Properties predicted by machine learning for possibly hypothetical materials (not first-principles results):

[ML-r2SCAN shifted to the HSE06 gap+SOC] CsKTlSb in #44: RI at 589 nm (along c) = 2.65